Estimates from a network trained on simulations for materials that may not exist (not calculations):

[ML-r2SCAN with hybrid band edges] a-Zr₀.₉Ti₀.₁O₂ gate dielectric on InGaAs₂ (remark: a learned potential made the glass; this method failed a lab check): electron barrier = 2.17 eV
[ML-r2SCAN with hybrid band edges] a-Y₀.₈Ta₀.₂O₁.₇ gate dielectric on InGaAs₂ (remark: a learned potential made the glass; this method failed a lab check): electron barrier = 2.70 eV
[ML-r2SCAN with hybrid band edges] a-Mg₀.₇Nb₀.₃O₁.₄₅ gate dielectric on GaN (remark: a learned potential made the glass; this method failed a lab check): electron barrier = 1.18 eV
[ML-r2SCAN with hybrid band edges] a-Ca₂Y₂O₅ gate dielectric on SiGe (remark: a learned potential made the glass; this method failed a lab check): electron barrier = 1.78 eV